(111) CaRh$_{2}$Ga$_{2}$ surface (#129)
functional: ML-r2SCAN
surface energy γ: 1.31 J m⁻²

Si(111) with a HfSn overlayer, with Sr segregated at the interface
functional: ML-r²SCAN with HSE06 band edges
remark: this method failed a lab check
n-type Schottky barrier: 0.29 eV

amorphous Al$_{0.67}$Ta$_{0.23}$Ga$_{0.1}$O$_{1.73}$
functional: ML-r²SCAN+rVV10
remark: a learned potential made the glass
material density: 4.94 g/cc

CeOCl (#129)
functional: ML-r2SCAN
clamped-ion permittivity ε$_{∞}$ computed with the r2SCAN functional: 4.45

C$_{12}$H$_{12}$CuI$_{2}$N$_{6}$ (#2)
functional: ML-r²SCAN+rVV10
average electron effective mass: 16.7 m0

BiSbTeSe2 (R3m)
functional: ML-HSE06+D3
estimated band gap: 0.55 eV

KZnAs (P4/nmm)
functional: ML-r²SCAN and r²SCAN+rVV10
static k value: 13.1

MgS (Fm-3m), Se on S's site
functional: an ML model of the study of a defect (r²SCAN, against HSE06's band edges, with one trapped carrier's self-interaction removed)
remark: further charges may be stable
defect formation energy for a midgap Fermi level, minimized over the allowed atomic chemical potentials: 0.22 eV